# Learned estimates of DFT results

Q: What does ML-r²SCAN+U+rVV10 give for Co2Y6O9F3(NO3) (P3)?
A: The Young's modulus is 138 GPa.

Q: What does ML-r²SCAN give for MnTiSe4 (P2/m)?
A: The Young's modulus is 43.1 GPa.